| Formula | Functional | Remark | Estimated Tauc optical gap [eV] |
|---|---|---|---|
| glassy 52.6HfO₂-33.1TiO₂-14.3P₂O₅ (mol%) | ML-r2SCAN with HSE06's shift | a learned potential made the glass; this method failed a lab check | 4.35 |
| glassy 61.5CaO-28.6SiO₂-9.9B₂O₃ (mol%) | ML-r2SCAN with HSE06's shift | a learned potential made the glass; this method failed a lab check | 6.07 |
| glassy Ag₅₇Ge₃₇Sb₆ | ML-r2SCAN with HSE06's shift | a learned potential made the glass; this method failed a lab check | 0.97 |
| glassy Si₀.₆₅B₀.₃₅O₀.₄₀₆N₀.₉₄₆ | ML-r2SCAN with HSE06's shift | a learned potential made the glass; this method failed a lab check | 4.63 |
| glassy Ge₁₆Te₅₆Se₂₈ | ML-r2SCAN with HSE06's shift | a learned potential made the glass; this method failed a lab check | 0.82 |
| glassy Si₀.₅₉Al₀.₂₈Lu₀.₁₃O₀.₇₀₁N₀.₇₂₉ | ML-r2SCAN with HSE06's shift | a learned potential made the glass; this method failed a lab check | 4.82 |
| amorphous Si46Ta45Ge9 oxide | ML-r2SCAN with HSE06's shift | a learned potential made the glass; this method failed a lab check | 5.13 |
| amorphous Ta61Si39 oxynitride with 22% N | ML-r2SCAN with HSE06's shift | a learned potential made the glass; this method failed a lab check | 3.83 |